Rough figures, taken from calculations and perturbed at random

approximate hybrid DFT (HSE06) run on β-silicon nitride, carbon substitutional on silicon next to the hydrogen interstitial (C(Si)–H(i)) finished: (-/3-) transition level above the valence band = 4.76 eV
approximate hybrid DFT (HSE06) run on wurtzite GaN (space group P63mc), Ga vacancy finished: (-/2-) double acceptor level above the valence band = 1.58 eV
approximate hybrid DFT (HSE06) run on wurtzite AlN (space group P63mc), Be on Al's site next to a vacancy of Al (remark: Be_Al–v_Al(-4) may not be converged; Be_Al–v_Al can rearrange into a lower defect) finished: (3-/4-) transition level above the valence band = 4.51 eV
approximate hybrid DFT (HSE06) run on HfZrO4 (space group Pc), Sc on Hf's site next to Ta on Hf's site, an ordered alloy (remark: some electrons of Sc_Hf–Ta_Hf(-4) may be the host's own; some electrons of Sc_Hf–Ta_Hf(-5) may be the host's own) finished: (4-/5-) transition level above the valence band = 5.7 eV
approximate hybrid DFT (HSE06) run on monoclinic ZrO2 (space group P21/c), Ga on Zr's site next to Ti on Zr's site finished: (2-/3-) triple acceptor level above the valence band = 5.44 eV
approximate hybrid DFT (HSE06) run on 4H-silicon carbide, aluminum substitutional on silicon next to a scandium substitutional on silicon (Al(Si)–Sc(Si)) finished: (0/-) acceptor level above the valence band = 0.27 eV
approximate hybrid DFT (HSE06) run on diamond-cubic Ge (space group Fd-3m), C on Ge's site next to C on Ge's site finished: (0/-) acceptor level above the valence band = 0.5 eV
approximate hybrid DFT (HSE06) run on C (space group Fd-3m), Be on C's site next to a vacancy of C finished: (+/0) donor level above the valence band = 0.17 eV
approximate hybrid DFT (HSE06) run on corundum (alumina), chlorine substitutional on oxygen next to a hafnium substitutional on aluminum (Cl(O)–Hf(Al)) (remark: Cl_O–Hf_Al(0) has rearranged away from the named sites; the host may rearrange around Cl_O–Hf_Al(0); the host may rearrange around Cl_O–Hf_Al(-2)) finished: (0/2-) transition level above the valence band = 7.37 eV
approximate hybrid DFT (HSE06) run on zinc-blende ZnS (space group F-43m), Na on Zn's site next to a vacancy of Zn (remark: the host may rearrange around Na_Zn–v_Zn(0); Na_Zn–v_Zn can rearrange into a lower defect) finished: (0/-) acceptor level above the valence band = 0.42 eV
approximate hybrid DFT (HSE06) run on C-type scandium oxide, magnesium substitutional on scandium next to a scandium vacancy defect (Mg(Sc)–Vac(Sc)) finished: (0/-) acceptor level above the valence band = 1.81 eV
approximate hybrid DFT (HSE06) run on zincite (zinc oxide), gallium substitutional on zinc next to a zinc vacancy defect (Ga(Zn)–Vac(Zn)) finished: (+/0) donor level above the valence band = 0.53 eV
approximate hybrid DFT (HSE06) run on diamond cubic silicon (space group No. 227), substitutional gold atom next to the manganese interstitial (Au(Si)–Mn(i)) finished: (0/-) acceptor level above the valence band = 1.15 eV
approximate hybrid DFT (HSE06) run on α-quartz SiO2 (space group P3221), Al on Si's site next to Mg on Si's site (remark: Al_Si–Mg_Si(-3) may not be converged) finished: (2-/3-) triple acceptor level above the valence band = 4.84 eV
approximate hybrid DFT (HSE06) run on IGZO (space group No. 10), fluorine substitutional on oxygen next to a nitrogen substitutional on oxygen (F(O)–N(O)), an ordered alloy finished: (+/0) donor level above the valence band = 1.23 eV
approximate hybrid DFT (HSE06) run on zircon-type ZrSiO4, nitrogen substitutional on oxygen next to a nitrogen substitutional on oxygen (N(O)–N(O)) (remark: the host may rearrange around N_O–N_O(+3)) finished: (3+/+) transition level above the valence band = 1.97 eV